Co3Ni2Al5 (R-3m), (11-20) facet | ML-RPBE | adsorption energy of N by RPBE -0.20 eV
In2Pu2O7 (Fd-3m), (1 1 0) facet | ML-RPBE | adsorption energy of OH by RPBE 0.34 eV
Y2Ca12P7 (P-6), (20-21) facet | ML-RPBE | adsorption energy of H by RPBE -1.03 eV
CeFe2P2 (I4/mmm), (0 0 1) facet | ML-RPBE | adsorption energy of H by RPBE -0.45 eV
GaSn2SbPt2Rh2 (P-6m2), (10-10) surface | ML-BEEF-vdW, on RPBE's structures | adsorption energy of OOH by BEEF-vdW 3.41 eV
Ag8B7Te14AuSe4 (Ama2), (011) surface | ML-RPBE | adsorption energy of N by RPBE 1.19 eV
Re4IrN (P-6m2), (11-20) surface | an ML model of the study of adsorption in HSE06+D4 (starting from r2SCAN's structures) | adsorption energy of H by HSE06+D4 -1.14 eV
MnMoB3 (Cmcm), (1 3 1) facet | an ML model of the study of adsorption in HSE06 (starting from r2SCAN+D4's structures) | adsorption energy of CO by HSE06 -1.41 eV